Estimated by a model fitted to DFT

According to ML-r2SCAN+rVV10, cubic TiRu(111) with a cubic TaC(100) overlayer has an ideal work of separation (W_sep) of 3.4 J/m².